Neural-network predictions

[ML-r2SCAN+rVV10 with HSE06 band edges] MgCd₃Te₄ (magnesium cadmium telluride) (I4̄2m), magnesium-site sodium (remark: further charges may be stable): transition level ε(0/-) measured from the VBM = 0.16 eV
[ML-HSE06] BP (F4̄3m), hydrogen interstitial defect (remark: further charges may be stable): transition level ε(0/-) measured from the VBM = 1.54 eV
[ML-DD-RSH-CAM] InAl₇N₈ (indium aluminum nitride) (Cm), nitrogen-on-indium antisite defect (remark: further charges may be stable): transition level ε(0/-) measured from the VBM = 3.26 eV
[ML-DD-RSH-CAM] SiS₂ (I4̄2d), sulfur-site palladium (remark: further charges may be stable): transition level ε(0/-) measured from the VBM = 3.17 eV
[ML-HSE06] LaBiSe₃ (lanthanum bismuth selenide) (C2/m), lanthanum-site magnesium (remark: further charges may be stable): transition level ε(0/-) measured from the VBM = 0.07 eV
[ML-r2SCAN with HSE06 band edges] Ag2ZnTiSe4 (Pc), Ag vacancy (remark: further charges may be stable): transition level ε(0/-) measured from the VBM = 0.07 eV
[ML-HSE06] AlGaS₃ (aluminum gallium sulfide) (Pnma), aluminum-site lead (remark: further charges may be stable): transition level ε(0/-) measured from the VBM = 1.29 eV
[ML-r2SCAN with HSE06 band edges] Ba₂Y₂O₅ (barium yttrium oxide) (C2/m), barium-site potassium (remark: further charges may be stable): transition level ε(0/-) measured from the VBM = 0.92 eV